Surrogate-model predictions

ML-r²SCAN+rVV10 gives L12 Ni3Si(111) with a tetragonal ZrS(001) overlayer a work of separation (WoS) of 1.46 J/m^2.